Surrogate-model predictions

Q: What does ML-predicted HSE give for Nb migration by the interstitial mechanism in LaAlO3 (R-3c) (rhombohedral, charge +1)?
A: The migration barrier is 1.44 eV.

Q: What does estimated r²SCAN give for migration of the As_Te–Vac_Te pair in ZnTe (zinc telluride) (F4̄3m) (zinc-blende, q=+3)?
A: The migration barrier is 1.32 eV.

Task: estimate the surrogate HSE result for the C_Zr–Mo_Zr center in ZrSiO₄ (zirconium silicate) (I4₁/amd).
Answer: binding energy (positive if they attract) (C_Zr(-2) + Mo_Zr(-1) → C_Zr–Mo_Zr(-3)) 0.38 eV

Q: What does ML-predicted HSE give for F on O's site next to interstitial N in α-SnO (P4/nmm)?
A: The binding energy (positive if they attract) (Fermi level at the valence band's top) is -0.07 eV.

Q: What does ML-HSE give for Cd on Cu's site next to Re on Cu's site in Cu2O (Pn-3m)?
A: The binding energy (positive if they attract) (Fermi level at mid-gap) is 0.02 eV.

Q: What does ML-r²SCAN give for interstitial W (Wᵢ) diffusion in ZrO₂ (zirconia) (P2₁/c) (monoclinic, q=0)?
A: The migration barrier is 2.74 eV.

Q: What does ML-predicted HSE give for Mo on Zn's site next to interstitial Zn in zinc-blende ZnS (F-43m) (remark: shallow levels aren't counted)?
A: The transition level above valence band (+4/+3) is 0.1 eV.

Task: estimate the ML-HSE result for the Sn_C–Fᵢ center in cubic diamond (carbon) (remark: shallow levels aren't counted).
Answer: transition level above valence band (0/-1) 1 eV

Q: What does surrogate HSE give for the Vac_O–Niᵢ center in monoclinic gallium oxide (remark: shallow levels aren't counted)?
A: The transition level above valence band (+2/+1) is 2.63 eV.

Q: What does ML-predicted HSE give for Te migration by the vacancy mechanism in In2O3 (Ia-3) (bixbyite, on O's site, paired with a vacancy of O, charge 0)?
A: The migration barrier is 3.37 eV.

Q: What does ML-HSE give for Ga migration by the interstitial mechanism in WS2 (P63/mmc) (bulk 2H, charge +3)?
A: The migration barrier is 1.12 eV.

Q: What does ML-HSE give for the Ag_Si–Nᵢ center in diamond cubic silicon (Fd3̄m)?
A: The binding energy (positive if they attract) (Fermi level at the valence band's top) is 1 eV.

Q: What does ML-HSE give for I on O's site next to O on Hf's site in HfZrO4 (Pc) (an ordered alloy) (remark: shallow levels aren't counted)?
A: The transition level above valence band (+5/+3) is 0.85 eV.

Q: What does ML-estimated HSE give for the Gaᵢ–Hᵢ center in wurtzite gallium nitride (P6₃mc) (remark: shallow levels aren't counted)?
A: The transition level above valence band (+4/+2) is 0.91 eV.

Task: estimate the surrogate r²SCAN result for Bi migration by the interstitial mechanism in Al2O3 (R-3c) (corundum, charge +3).
Answer: migration barrier 2.87 eV

Task: estimate the surrogate HSE result for the Ge_In–Hᵢ center in zinc-blende indium phosphide (F4̄3m).
Answer: binding energy (positive if they attract) (Ge_In(+1) + H_i(+1) → Ge_In–H_i(+2)) -0.19 eV

Task: estimate the ML-predicted HSE result for the Br_N–Ca_Al center in wurtzite aluminum nitride.
Answer: binding energy (positive if they attract) (Br_N(+2) + Ca_Al(0) → Br_N–Ca_Al(+2)) 0.63 eV

Task: estimate the estimated HSE result for the B_Mo–Ti_Mo center in 2H-molybdenum disulfide (P6₃/mmc) (remark: shallow levels aren't counted).
Answer: transition level above valence band (-2/-3) 1.16 eV

Task: estimate the ML-predicted r²SCAN result for interstitial As (Asᵢ) diffusion in Y₃Al₅O₁₂ (YAG) (Ia3̄d) (garnet, q=+5).
Answer: migration barrier 1.88 eV

Task: estimate the ML-estimated HSE result for the Al_Si–Li_Si center in 4H-silicon carbide (P6₃mc) (remark: shallow levels aren't counted).
Answer: transition level below conduction band (0/-1) 2.58 eV

Q: What does ML-predicted HSE give for the Si_Ge–Mnᵢ center in diamond-cubic germanium?
A: The binding energy (positive if they attract) (Fermi level at mid-gap) is 0.13 eV.

Task: estimate the ML-HSE result for As on Si's site next to Se on Si's site in zinc-blende SiGe (F-43m) (an ordered alloy) (remark: shallow levels aren't counted).
Answer: transition level above valence band (+2/+1) 0.41 eV

Q: What does ML-HSE give for the Sb_Sr–Vac_Sr center in tetragonal strontium titanate?
A: The binding energy (positive if they attract) (Fermi level at the host's own trapped hole's level) is 0.28 eV.

Task: estimate the surrogate HSE result for Cu on Be's site next to Y on Be's site in wurtzite BeO (P63mc).
Answer: binding energy (positive if they attract) (Cu_Be(-1) + Y_Be(+1) → Cu_Be–Y_Be(0)) 0.86 eV